Approximate values from a learned model for possibly hypothetical materials

Formula; Space group; Theory; Interband ε2 (1.5 eV)
RbNiPaTe3; P2_1/m, No. 11; ML-r²SCAN+rVV10; 5.8
HfV4O2; C2/m, No. 12; ML-r²SCAN; 27
NpCr2Si2; I4/mmm; ML-r²SCAN; 21
SrN2Co2; I4/mmm, No. 139; ML-r²SCAN; 16
TiAl2In2Pt; P-6m2, No. 187; ML-r²SCAN; 26
Au2SnGeTe4; I-4, No. 82; ML-r²SCAN+rVV10; 13
ordered HfGa0.5Al0.5; Amm2, No. 38; ML-r²SCAN; 17
ScCu7Ag9Sn8; F-43m, No. 216; ML-r²SCAN; 25
YHf2N3; Immm, No. 71; ML-r²SCAN; 1.8
La4TiSn8; P3m1, No. 156; ML-r²SCAN; 27
Hf2In6Ga7AgPt; P3m1, No. 156; ML-r²SCAN; 42
MgTa3Pd4; Pm, No. 6; ML-r²SCAN; 29
Ba3Sc3Ni2Au24; P1, No. 1; ML-r²SCAN; 23
La2SnCa9; R-3m, No. 166; ML-r²SCAN; 18
CuPtS2; Pmna, No. 53; ML-r²SCAN; 4.7
Sr2Ca2Se3; C2/m; ML-r²SCAN; 3.1
BaIr3In2; P6/mmm, No. 191; ML-r²SCAN; 22
La2Ag6In; P-3m1; ML-r²SCAN; 23
Ni4YGe3; Cm; ML-r²SCAN; 20
RaMo4O12; Im-3m, No. 229; ML-r²SCAN+U; 0.23
Mg8IrSn2; Immm; ML-r²SCAN; 27
La2Ni6NbN; R-3m, No. 166; ML-r²SCAN; 29
Ce2Au2In; P4/mbm, No. 127; ML-r²SCAN; 24
Zr3PdRh2Ta2Cu; Amm2; ML-r²SCAN; 32